A fitted model's guesses (not simulated directly)

With ML-r²SCAN+rVV10, we obtain for a film of AlF3(01-12) on LaVO4(001) an interfacial dipole energy of 2.34 eV.
Calculations on P4/nmm NaMgAs(001) on I4/mmm Ca4Sb2O(001) with ML-r²SCAN+rVV10 yield an interfacial dipole energy of -1.14 eV.
Calculations on a film of SnSe2(0001) on cubic GeTe(100) with ML-r²SCAN+rVV10 yield an interfacial dipole energy of 0.76 eV.
With ML-r²SCAN+rVV10, we obtain for a film of rhombohedral LaAlO3(01-12) on MgO2H2(0001) an interfacial dipole energy of 1.08 eV.
Calculations on a film of Al(100) on K2PtCl6(100), fit 4 with ML-r²SCAN+rVV10 yield an interfacial dipole energy of 0.10 eV.
With ML-r²SCAN+rVV10, we obtain for a film of CdF2(110) on Ba2NF(10-14) an interfacial dipole energy of 1.81 eV.
With ML-r²SCAN+rVV10, we obtain for P-62m Pd2Ge(10-10) on Fd-3m ZnGa2O4(100) an interfacial dipole energy of -1.08 eV.
Calculations on a film of LaSn3(111) on BAs(111)A, fit 3 with ML-r²SCAN+rVV10 yield an interfacial dipole energy of -1.12 eV.